Estimated by a model fitted to DFT

compound & case & method & remark & (+2/+1) CTL above the VBM [eV] \\
\hline
m-HfO2 & fluorine-copper pair (F_i–Cu_i) & ML-predicted HSE & shallow levels aren't counted & 0.99 \\